Hg_i in ordered Hg0.5Zn0.5Se (space group No. 26) was studied in ML-r2SCAN with HSE06 band edges (remark: further charges may be stable), where its E(+1/0) - E_VBM equals 0.96 eV.
Within ML-HSE06, Ru_Sn in Be2SnSiAs4 (space group No. 82) (remark: further charges may be stable) is found to have an E(+1/0) - E_VBM of 0.06 eV.
Within ML-DD-RSH-CAM, Va_O in zinc gallate (space group No. 227) (remark: further charges may be stable) is found to have an E(+1/0) - E_VBM of 4.20 eV.
Within ML-HSE06, H_i in antimony oxysulfide (space group No. 2) (remark: further charges may be stable) is found to have an E(+1/0) - E_VBM of 1.99 eV.
Hf_S in HfSc2Ag2Se2S4 (space group No. 162) was studied in ML-DD-RSH-CAM (remark: further charges may be stable), where its E(+1/0) - E_VBM equals 1.46 eV.
Cl_i in PtOCl2 (space group No. 29) was studied in ML-HSE06 (remark: further charges may be stable), where its E(+1/0) - E_VBM equals 1.06 eV.
Within ML-r2SCAN with HSE06 band edges, N on Sn's site in PbSnP4N8 (space group Pc) (remark: further charges may be stable) is found to have an E(+1/0) - E_VBM of 0.83 eV.
Within ML-r2SCAN with HSE06 band edges, P_N in Ba2VN3 (space group No. 64) (remark: further charges may be stable) is found to have an E(+1/0) - E_VBM of 0.46 eV.
Va_O in LiPbVO4 (space group No. 11) was studied in ML-r2SCAN with HSE06 band edges (remark: further charges may be stable), where its E(+1/0) - E_VBM equals 3.22 eV.
Within ML-DD-RSH-CAM, Va_Lu in LuAG (space group No. 230) (remark: further charges may be stable) is found to have an E(+1/0) - E_VBM of 1.84 eV.
Ni_O in BaZnTe2O7 (space group No. 40) was studied in ML-DD-RSH-CAM (remark: further charges may be stable), where its E(+1/0) - E_VBM equals 3.29 eV.
Va_F in Cs6H2ClF3 (space group No. 12) was studied in ML-DD-RSH-CAM (remark: further charges may be stable), where its E(+1/0) - E_VBM equals 4.32 eV.